Estimates for ideal, clean interfaces

According to ML-predicted r2SCAN+rVV10, AgMg(110) on a Si-terminated pentamolybdenum trisilicide (110) substrate (remark: this method has passed no lab check, and failed one on pairs that react) has an ideal work of separation of 2.01 J m-2.
According to ML-predicted r2SCAN+rVV10, F-43m ScPdSb(110) on Fm-3m PbSe(100) has an ideal work of separation of 1.23 J m-2.
At the ML-predicted r2SCAN+rVV10 level, a pentatungsten trisilicide (110)/trigonal silica(01-11) stack (remark: this method failed a lab check: work of separation) shows an ideal work of separation of 2.11 J m-2.
According to ML-predicted r2SCAN+rVV10, a titanium trialuminide (001)/TmTl(111) stack has an ideal work of separation of 2.27 J m-2.
According to ML-predicted r2SCAN+rVV10, a niobium(111)/V₃S(110) stack has an ideal work of separation of 3.83 J m-2.
According to ML-predicted r2SCAN+rVV10, a SrMg₂As₂(0001)/lithium phosphide (10-10) stack has an ideal work of separation of 1.21 J m-2.
At the ML-predicted r2SCAN+rVV10 level, a nickel monosilicide (111)/hafnium(10-11) stack shows an ideal work of separation of 5.06 J m-2.
According to ML-predicted r2SCAN+rVV10, a cobalt monosilicide (110)/t-HfO₂(100) stack (remark: this method failed a lab check: work of separation) has an ideal work of separation of 1.42 J m-2.
At the ML-predicted r2SCAN+rVV10 level, a La₂TiO₅(001)/ScPtSb(110) stack shows an ideal work of separation of 1.52 J m-2.
According to ML-predicted r2SCAN+rVV10, Pt₃Sn(111) on a rhodium silicide (001) substrate (remark: this method has passed no lab check, and failed one on pairs that react) has an ideal work of separation of 2.76 J m-2.
According to ML-predicted r2SCAN+rVV10, a sodium(110)/hafnium dodecaboride (110) stack has an ideal work of separation of 1.97 J m-2.
According to ML-predicted r2SCAN+rVV10, a CZTS(001)/terbium nitride (100) stack has an ideal work of separation of 1.48 J m-2.